Rough figures, taken from calculations and perturbed at random

When the Sn_Hf-N_i complex in monoclinic HfO2 is calculated with approximate HSE06 (remark: Sn_Hf–N_i(+5) may not be converged), the +5/+3 level relative to the VBM is -0.41 eV.
We ran approximate r2SCAN on In(i) in the +3 charge state in SiC (3C) and found that its kinetic barrier to long-range diffusion (in all three dimensions) is 3.99 eV.